Approximate values: calculated results with some random noise added.

If you need the shift of the electron barrier for Sb for Si in plane 2 (site 1, with 4 Si as neighbours) at a contact of amorphous Pt0.50Si0.50 on Si, sample 1, approximate HSE06+SOC gives about -0.55 eV.
Within approximate DFT-r2SCAN, the migration barrier (in all three dimensions) for diffusion of O-site F via O vacancies in rutile SnO2 (singly positive) (remark: The lowest form has the vacancy as far from the guest as the definition allows, so they may repel, and be kept together only by the definition; In r2SCAN, at the highest saddle, a mostly filled level lies 0.13 eV above the host's conduction edge, so with that method's gap the defect may not hold this charge there) comes to 2.25 eV.
Modelling the (V_F–V_F) defect complex in CaF2 (Fm-3m) with approximate DFT-r2SCAN, one finds that the binding energy (positive if they attract) (v_F(0) + v_F(0) → v_F–v_F(0)) is about 0.2 eV.
Note that the approximate DFT-r2SCAN transition level above valence band (+1/0) for the (W_Hf–Al_Hf) defect complex in HfZrO4 (Pc, compositionally ordered alloy) is about 2.81 eV.
The approximate DFT-HSE06 prediction for the migration barrier (along [1 2 -1]) of W migration by the interstitial mechanism in LaAlO3 (R-3c, rhombohedral, charge +2, unpaired electrons: 2) (remark: If the spin changes on the way, to 0 unpaired electrons, the barrier in r2SCAN could be as low as 1.05 eV, or lower if opposite spins part; If the spin changes on the way, to 0 unpaired electrons, the barrier in HSE06 could be as low as 1.02 eV, or lower if opposite spins part) is 1.89 eV.
Question: For Al migration by the vacancy mechanism in Ir (Fm-3m, fcc, on Ir's site, paired with a vacancy of Ir), what is the activation energy of diffusion in approximate DFT-r2SCAN? Answer: 3.2 eV.
The value we adopt for the approximate r²SCAN+rVV10 with HSE06 band edges electron barrier from the lower sheet into the upper of the Bi2Te2S/ZrS3 vdW heterojunction is -0.25 eV.
Modelling diffusion of interstitial Sn in orthorhombic YF3 (net charge +4) with approximate DFT-r2SCAN, one finds that the migration barrier (along [0 1 0]) is about 1.42 eV.
The approximate r²SCAN+rVV10 with HSE06 band edges data give the valence offset (film less substrate) for CaF2(110) (Fm-3m)/Ba2TiO4(10-1) (P21/c) as about -2.90 eV.
For Cd in place of Al or Ga at the interface of AlAs on GaAs(001) (1.56×10¹⁴ per cm²), we find the approximate DFT-r2SCAN segregation energy (from the interior of AlAs) to be about -0.1 eV.
Checked the approximate DFT-r2SCAN transition level above valence band (+2/+1) for the (N_O–F_O) defect complex in bixbyite In2O3 (Ia-3) and got 0.65 eV.
Checked the approximate DFT-r2SCAN unrelaxed work of separation for a W3Ta gate electrode on a-HfSiO4 (remark: a learned potential made the glass) and got 1.81 J/m².
For In0.3125Ga0.6875P/GaAs0.125P0.875 on AlP(001), approximate HSE06+SOC gives the hole barrier from the first layer into the second as about 0.32 eV.
Approximate DFT-HSE06 puts the binding energy (positive if they attract) (between neutral defects) for the (F_i–Sn_Hf) defect complex in monoclinic HfO2 (remark: Sn_Hf–F_i can rearrange into a lower defect; the host may rearrange around F_i(0); F_i can rearrange into a lower defect) at about -0.47 eV.
Approximate DFT-r2SCAN | the (Sn_In–N_O) defect complex in InGaZnO4 (P2/m, compositionally ordered alloy) | metastable transition level above valence band (+4/+3) | about -0.15 eV
